crystal; symmetry; method; DOS at the Fermi level [per eV per atom]
CaFe8As25; No. 200; ML-DFT (r2SCAN); 0.23
Ag2CuSiS4; No. 82; ML-DFT (r2SCAN); 0.8
Ho3Tl4; No. 148; ML-DFT (r2SCAN); 0.60
Gd5CdSnSb4N; Pm-3m; ML-r2SCAN+rVV10; 0.23
SnGe4As4Rh4Au3; No. 156; ML-DFT (r2SCAN); 0.34
HfZn2Ge2; No. 156; ML-DFT (r2SCAN); 0.17
Ti8Fe3Sn3Pd2; Pmmm; ML-DFT (r2SCAN); 0.68
Y2Rh3CuAu4; P-4m2; ML-DFT (r2SCAN); 0.49
La2Rh2Ge3Sn; Cm; ML-DFT (r2SCAN); 0.45
Sr2Y2Ca; No. 47; ML-DFT (r2SCAN); 0.9
Pd3CrSe2S2; No. 35; ML-DFT (r2SCAN); 0.68
La3SrCu4; No. 99; ML-DFT (r2SCAN); 0.8